# Values estimated by a neural network for materials that may not exist

[ML-r2SCAN+rVV10 with HSE06 band edges] Cs3PSe7Sn in P-1, no. 2, point defect As_Se (remark: further charges may be stable): transition level ε(+/0) measured from the VBM = 0.65 eV
[ML-r2SCAN] La2NiP6 in Fm-3m, no. 225: predicted band gap E_g = 0.00 eV
[ML-r2SCAN] CdCu2In4Mg2Te10 in P312, no. 149, (11-20)-oriented surface: γ_surf = 0.33 J/m2
[ML-r2SCAN+rVV10 with HSE06 band edges] single-layer α-In2Se3 (octahedral In down) supported on ZrN(100) (remark: this method failed a lab check): n-type Schottky barrier = -0.46 eV